Estimated by a model fitted to DFT

## FeSe2(101) [Pnnm] covered by ThOSe(001) [P4/nmm]
surrogate r²SCAN+rVV10 results
interface separation energy: 1.11 J/m2

## SrTl(110) [Pm-3m] covered by Nb2C(011) [Pnma]
surrogate r²SCAN+rVV10 results
interface separation energy: 1.77 J/m2

## Na3P(10-10) [P63/mmc] covered by Ni(111) [Fm-3m]
surrogate r²SCAN+rVV10 results
remark: this method failed a lab check: work of separation
interface separation energy: 1.32 J/m2

## Pt(001)/CoSi(110) (FeSi structure)
surrogate r²SCAN+rVV10 results
remark: this method has passed no lab check, and failed one on pairs that react
work of interfacial separation per unit area: 4.2 J/m2